Estimates for ideal, clean interfaces

Within ML-predicted r2SCAN+rVV10, P-6m2 TaN(10-11) on R-3m CuRhO2(01-12) (remark: this method failed a lab check: work of separation) is found to have a work of interfacial separation of 3.71 J/m2.
Within ML-predicted r2SCAN+rVV10, BaO2(001) on top of IrAs3(110) is found to have a work of interfacial separation of 0.87 J/m2.
Within ML-predicted r2SCAN+rVV10, PrHg(111) on top of ZrRu(110) is found to have a work of interfacial separation of 2.63 J/m2.
Pnnm NiSb2(101) on Fm-3m CeO2(111) was studied in ML-predicted r2SCAN+rVV10 (remark: this method failed a lab check: work of separation), where its work of interfacial separation equals 0.7 J/m2.
NbGa3(001) on top of GeAsSe(001) was studied in ML-predicted r2SCAN+rVV10 (remark: this method failed a lab check: work of separation), where its work of interfacial separation equals 1.05 J/m2.
MoB(001) on top of SnSe(100) [Pnma] was studied in ML-predicted r2SCAN+rVV10 (remark: this method failed a lab check: work of separation), where its work of interfacial separation equals 1.04 J/m2.
Within ML-predicted r2SCAN+rVV10, Fe3Al(110) on top of InGaO3(0001) (remark: this method failed a lab check: work of separation) is found to have a work of interfacial separation of 2.47 J/m2.
Hf-terminated HfB2(0001) (aluminium diboride type) with a Rh(001) overlayer was studied in ML-predicted r2SCAN+rVV10 (remark: this method has passed no lab check, and failed one on pairs that react), where its work of separation (WoS) equals 6.61 J/m2.
Within ML-predicted r2SCAN+rVV10, Pm-3n Cr3Si(100) on I4/mmm Mn2Au(001) is found to have a work of interfacial separation of 4.53 J/m2.
Within ML-predicted r2SCAN+rVV10, Os(0001) on top of ferroelectric orthorhombic HfO2(110) (remark: this method failed a lab check: work of separation) is found to have a work of interfacial separation of 2.04 J/m2.
Pt(111) on top of Ag2SeO4(111) was studied in ML-predicted r2SCAN+rVV10 (remark: this method failed a lab check: work of separation), where its work of interfacial separation equals 1.25 J/m2.
Cu3Al(100) on top of SnSe(100) [Pnma] was studied in ML-predicted r2SCAN+rVV10 (remark: this method failed a lab check: work of separation), where its work of interfacial separation equals 0.92 J/m2.
P-4m2 InGaSb2(001) [zincblende (100)] on Pnnm In4Te3(010) was studied in ML-predicted r2SCAN+rVV10, where its work of interfacial separation equals 0.54 J/m2.
Sr3SnO(110) on top of Ti2Se(100) was studied in ML-predicted r2SCAN+rVV10, where its work of interfacial separation equals 1.16 J/m2.
Cr2AlC(0001) on top of Mg(0001) was studied in ML-predicted r2SCAN+rVV10, where its work of interfacial separation equals 2.94 J/m2.
Within ML-predicted r2SCAN+rVV10, NbC(001) (rock salt type) with a K(110) overlayer (remark: this method has passed no lab check, and failed one on pairs that react) is found to have a work of separation (WoS) of 0.74 J/m2.
WSi2(110) (molybdenum disilicide type) with a CuPd(110) overlayer was studied in ML-predicted r2SCAN+rVV10 (remark: this method has passed no lab check, and failed one on pairs that react), where its work of separation (WoS) equals 3.88 J/m2.
Pt2Ge3(100) on top of LaPd3(111) was studied in ML-predicted r2SCAN+rVV10, where its work of interfacial separation equals 2.61 J/m2.
R-3 BiI3(0001) on Pmn21 Cu2CdSiS4(010) was studied in ML-predicted r2SCAN+rVV10, where its work of interfacial separation equals 0.24 J/m2.
Hf5Ge3(10-11) on top of Nb(110) was studied in ML-predicted r2SCAN+rVV10, where its work of interfacial separation equals 3.65 J/m2.
Rb2HgO2(001) on top of CaHI(001) was studied in ML-predicted r2SCAN+rVV10, where its work of interfacial separation equals 0.19 J/m2.
Within ML-predicted r2SCAN+rVV10, Sr3BiN(110) on top of CdTe(110) is found to have a work of interfacial separation of 0.75 J/m2.
Within ML-predicted r2SCAN+rVV10, Fe3Al2Si4(001) on top of MoGe2(001) is found to have a work of interfacial separation of 3.96 J/m2.
MgPd(110) on top of CsN3(112) was studied in ML-predicted r2SCAN+rVV10 (remark: this method failed a lab check: work of separation), where its work of interfacial separation equals 0.71 J/m2.